Estimated by a model fitted to DFT

Task: estimate the estimated r2SCAN+rVV10 result for fcc Pt(100) with a β-W(110) overlayer.
Answer: W_sep 6.18 J/m²

Q: What does estimated r2SCAN+rVV10 give for trigonal GaPO4(10-12) with a cubic Ir(110) overlayer (remark: this method failed a lab check: work of separation)?
A: The W_sep is 1.89 J/m².

Q: What does estimated r2SCAN+rVV10 give for P-6m2 MoP(0001) on Pmmn RuB2(110)?
A: The W_sep is 5.29 J/m².

Task: estimate the estimated r2SCAN+rVV10 result for orthorhombic SrSi6N8(010) with a C40 NbGe2(10-11) overlayer (remark: this method failed a lab check: work of separation).
Answer: W_sep 1.9 J/m²

Q: What does estimated r2SCAN+rVV10 give for Fm-3m ScSe(100) on I4/mmm Y2BiO2(001)?
A: The W_sep is 1.41 J/m².

Q: What does estimated r2SCAN+rVV10 give for P63/mmc La(0001) on R-3 MgTiO3(0001) (remark: this method failed a lab check: work of separation)?
A: The W_sep is 1.68 J/m².

Q: What does estimated r2SCAN+rVV10 give for P4/mmm MnPd(001) on Pm-3m YPd3(100)?
A: The W_sep is 4.35 J/m².

Q: What does estimated r2SCAN+rVV10 give for Pnma Pt2Ge3(100) on Fd-3m PrMg2(110)?
A: The W_sep is 3 J/m².

Q: What does estimated r2SCAN+rVV10 give for tetragonal AlInAs2(100) [zincblende (110)] with a tetragonal TiAl(001) overlayer (remark: this method failed a lab check: work of separation)?
A: The W_sep is 2.99 J/m².

Task: estimate the estimated r2SCAN+rVV10 result for β-Mn-type Mo3Al2C(110) with a cubic CoGa(110) overlayer.
Answer: W_sep 3.49 J/m²

Q: What does estimated r2SCAN+rVV10 give for P-4m2 InGaAs2(112) [zincblende (110)] on Fd-3m Mg2GeO4(110)?
A: The W_sep is 1.63 J/m².

Task: estimate the estimated r2SCAN+rVV10 result for matlockite-type PbBrF(001) with a defect chalcopyrite ZnAl2Te4(100) overlayer.
Answer: W_sep 0.18 J/m²